Surrogate-model predictions

Formula  Symmetry  Case  Theory  Remark  Result
monoclinic HfO2  P21/c  Mg on Hf's site next to O on Hf's site  ML-predicted HSE  shallow levels aren't counted  (3−/4−) CTL above the VBM 3.78 eV
2H-WS2  P63/mmc  Mn_W-Re_W pair  estimated HSE  shallow levels aren't counted  (1+/0) CTL above the VBM 0.43 eV
wurtzite ZnO  P63mc  Hf on Zn's site next to Sb on Zn's site  surrogate HSE  shallow levels aren't counted  (2+/1+) CTL above the VBM 2.38 eV
α-Al2O3  -  P_O-Zr_Al pair  ML-predicted HSE  shallow levels aren't counted  (4+/3+) CTL above the VBM 1.5 eV
4H-SiC  P63mc  Sc on Si's site next to Te on Si's site  estimated HSE  shallow levels aren't counted  (1+/0) CTL above the VBM 2.62 eV
wurtzite BeO  P63mc  W on Be's site next to a vacancy of Be  surrogate HSE  shallow levels aren't counted  (2−/4−) CTL above the VBM 8.89 eV
tetragonal rutile SnO2  -  Sc_Sn-F_i pair  estimated HSE  shallow levels aren't counted  (1−/2−) CTL above the VBM 1.72 eV
bixbyite In2O3  Ia-3  Mo on In's site next to a vacancy of O  estimated HSE  shallow levels aren't counted  (2+/1+) CTL above the VBM 2.16 eV